Estimates, from a fitted model

For each compound: ML-estimated forbidden gap [eV]; ML-estimated bulk modulus [GPa]
RbSbSe6: 1.60, 14.8
Se0.95Te0.05S: 2.06, 10.4
EuTe0.8Se0.2: 2.01, 41.5
strontium iron chromium oxide Sr0.6Fe0.4CrO4: 1.53, 61
BaCuGdSe0.6Te2.4: 1.33, 41.2
CsBr0.6Cl0.4: 7.25, 16.7
CsTbSiSe4: 2.68, 22.4
potassium zinc indium sulfide KZn2InS4: 3.07, 38.9
La8As2S15: 2.39, 62
Ca2B3HO7: 6.57, 79
Te0.04SnS1.96: 2.07, 29.6
cesium iron iodide Cs4FeI6: 2.87, 11.3
Sn2Ca3O5F4: 4.98, 111
CeSm4SbS9: 1.65, 69
Hg2.7Cd0.3Te2Cl2: 2.43, 26.2
Na2Bi8Se13: 0.49, 42.1
strontium cadmium molybdenum oxide Sr2CdMoO6: 2.71, 127
iridium rhodium sulfide Ir0.94Rh0.06S2: 0.86, 142
Ba8Al10N0.6B11.4O41: 5.25, 76
Zn0.9619Cd0.0401Te0.97Sb0.028: 2.12, 48.9
TbKP4O12: 7.46, 50
Cs2IrI6: 1.44, 12.2
copper nickel oxide Cu2NiO3: 1.40, 113
lutetium erbium vanadium oxide Lu0.62Er0.38VO4: 3.65, 141